Estimated by a model fitted to DFT

estimated r²SCAN+rVV10 run on BaCu2O2(100) [I41/amd]/barium fluoride (111) [Fm-3m] finished: work of separation (WoS) = 0.57 J/m^2
estimated r²SCAN+rVV10 run on lanthanum dihydride (111) [Fm-3m]/gallium arsenide (111)B [F-43m] (remark: this method failed a lab check: work of separation) finished: work of separation (WoS) = 2 J/m^2
estimated r²SCAN+rVV10 run on aluminum arsenide (110) [F-43m]/Ag5SbS4(010) [Cmc21] finished: work of separation (WoS) = 0.88 J/m^2
estimated r²SCAN+rVV10 run on NdMg2(100) [Fd-3m]/lead titanate (100) [Pm-3m] (remark: this method failed a lab check: work of separation) finished: work of separation (WoS) = 2.3 J/m^2
estimated r²SCAN+rVV10 run on Fm-3m PtSn2(110) on P-4m2 InGaP2(112) [zincblende (110)] (remark: this method failed a lab check: work of separation) finished: work of separation (WoS) = 0.92 J/m^2
estimated r²SCAN+rVV10 run on Pm-3m Cu3Au(111) on Cmc21 Ge2ON2(010) (remark: this method failed a lab check: work of separation) finished: work of separation (WoS) = 1.71 J/m^2
estimated r²SCAN+rVV10 run on FeCo(110) [Pm-3m]/tantalum ditelluride (20-1) [C2/m] finished: work of separation (WoS) = 1.46 J/m^2
estimated r²SCAN+rVV10 run on Fd-3m Si(100) on P-3m1 Ho2O2Se(0001) finished: work of separation (WoS) = 1.21 J/m^2
estimated r²SCAN+rVV10 run on ZrCoBi(110) [F-43m]/gallium antimonide (110) [F-43m] finished: work of separation (WoS) = 2.17 J/m^2
estimated r²SCAN+rVV10 run on silver(110) [Fm-3m]/AlGaAs2(112) [P-4m2] [zincblende (110)] (remark: this method failed a lab check: work of separation) finished: work of separation (WoS) = 1.14 J/m^2
estimated r²SCAN+rVV10 run on tantalum phosphide (101) [I41md]/Ba2Nb5O9(001) [P4/mmm] finished: work of separation (WoS) = 1.79 J/m^2
estimated r²SCAN+rVV10 run on Ti9Se2(100) [Pbam]/strontium oxide (100) [Fm-3m] (remark: this method failed a lab check: work of separation) finished: work of separation (WoS) = 1.31 J/m^2
estimated r²SCAN+rVV10 run on Cu2ZnSiTe4(110) [I-42m]/lead selenide (110) [Fm-3m] finished: work of separation (WoS) = 0.62 J/m^2
estimated r²SCAN+rVV10 run on platinum diselenide (0001) [P-3m1]/lanthanum antimonide (100) [Fm-3m] finished: work of separation (WoS) = 0.67 J/m^2
estimated r²SCAN+rVV10 run on Immm RbO(011) on Pm-3m CsAu(110) finished: work of separation (WoS) = 0.25 J/m^2
estimated r²SCAN+rVV10 run on Cmce Ga(111) on Im-3m Li(111) finished: work of separation (WoS) = 1.91 J/m^2
estimated r²SCAN+rVV10 run on R-3m YOF(0001) on P42/mnm ZnF2(100) finished: work of separation (WoS) = 0.77 J/m^2
estimated r²SCAN+rVV10 run on PdCu3(110) [Pm-3m]/dititanium oxide (0001) [P-3m1] finished: work of separation (WoS) = 4.6 J/m^2
estimated r²SCAN+rVV10 run on VNi3(001) [I4/mmm]/gadolinium titanate (110) [Fd-3m] (remark: this method failed a lab check: work of separation) finished: work of separation (WoS) = 2 J/m^2
estimated r²SCAN+rVV10 run on titanium monoboride (001) [Pnma]/SrSn(111) [Cmcm] finished: work of separation (WoS) = 2.28 J/m^2
estimated r²SCAN+rVV10 run on TiRe(110) [Pm-3m]/Ba5Sb4(201) [Cmce] (remark: this method failed a lab check: work of separation) finished: work of separation (WoS) = 2.17 J/m^2
estimated r²SCAN+rVV10 run on rhodium(100) [Fm-3m]/rhodium(III) sulfide (100) [Pbcn] (remark: this method failed a lab check: work of separation) finished: work of separation (WoS) = 2.87 J/m^2
estimated r²SCAN+rVV10 run on calcium pyrotantalate (110) [Fd-3m]/NbRuSb(110) [F-43m] finished: work of separation (WoS) = 1.21 J/m^2
estimated r²SCAN+rVV10 run on yttrium antimonide (100) [Fm-3m]/Pd16S7(110) [I-43m] finished: work of separation (WoS) = 2 J/m^2
estimated r²SCAN+rVV10 run on AlTi4N3(0001) [P63/mmc]/nickel arsenide (10-11) [P63/mmc] finished: work of separation (WoS) = 4.49 J/m^2
estimated r²SCAN+rVV10 run on zinc sulfide (0001)A [P63mc] [4H polytype]/Ca2AsI(0001) [R-3m] finished: work of separation (WoS) = 0.69 J/m^2
estimated r²SCAN+rVV10 run on iron monoboride (110) [Pnma]/cobalt aluminide (100) [Pm-3m] finished: work of separation (WoS) = 4.82 J/m^2
estimated r²SCAN+rVV10 run on molybdenum(110)/ZrO2-terminated barium zirconate (001) stack (remark: this method failed a lab check: a work of adhesion's change between two substrates) finished: interfacial cleavage energy = 1.44 J/m^2
estimated r²SCAN+rVV10 run on I4/m Ti4O5(001) on Fm-3m NaBr(100) (remark: this method failed a lab check: work of separation) finished: work of separation (WoS) = 0.6 J/m^2
estimated r²SCAN+rVV10 run on Ti2AlN(0001) [P63/mmc]/scandium(III) selenide (001) [Fddd] (remark: this method failed a lab check: work of separation) finished: work of separation (WoS) = 2.02 J/m^2
estimated r²SCAN+rVV10 run on calcium hydride chloride (001) [P4/nmm]/lanthanum oxychloride (001) [P4/nmm] finished: work of separation (WoS) = 0.2 J/m^2
estimated r²SCAN+rVV10 run on titanium silicon carbide (0001) [P63/mmc]/lanthanum oxysulfide (0001) [P-3m1] (remark: this method failed a lab check: work of separation) finished: work of separation (WoS) = 2.08 J/m^2